PdRuHf<sub>2</sub>Sb<sub>2</sub> (I-42d, No. 122) by ML-r2SCAN meta-GGA => electron density of states mass 1.42 m_e
ordered SrSi<sub>0.5</sub>Ge<sub>1.5</sub>S<sub>5</sub> (R-3, No. 148) by ML-r2SCAN+rVV10 => electron density of states mass 1.86 m_e
BaUS3 (Pmma) by ML-r2SCAN+rVV10 => electron density of states mass 2.52 m_e
C<sub>13</sub>H<sub>16</sub>S<sub>5</sub> (P2<sub>1</sub>, No. 4) by ML-r2SCAN+rVV10 => electron density of states mass 6.3 m_e
HgPbNa<sub>2</sub>F<sub>8</sub> (C2/m, No. 12) by ML-r2SCAN meta-GGA => electron density of states mass 0.86 m_e
ordered K<sub>1.5</sub>Li<sub>0.5</sub>PuO<sub>3</sub> (C2/m, No. 12) by ML-r2SCAN+rVV10 => electron density of states mass 10.5 m_e
GaPbTlCl<sub>6</sub> (Imma, No. 74) by ML-r2SCAN meta-GGA => electron density of states mass 2.36 m_e
ReRbH<sub>2</sub>Cl<sub>8</sub> (P-1, No. 2) by ML-r2SCAN+rVV10 => electron density of states mass 5.4 m_e
P2H5Br (P21/c) by ML-r2SCAN+rVV10 => electron density of states mass 1.38 m_e
CoCa<sub>2</sub>O<sub>3</sub> (Immm, No. 71) by ML-r2SCAN meta-GGA => electron density of states mass 8.9 m_e
InPuCsSbH<sub>2</sub>Cl<sub>12</sub> (P-31c, No. 163) by ML-r2SCAN+rVV10 => electron density of states mass 13.7 m_e
WNi<sub>2</sub>CaO<sub>6</sub> (R3, No. 146) by ML-r2SCAN+U => electron density of states mass 12.7 m_e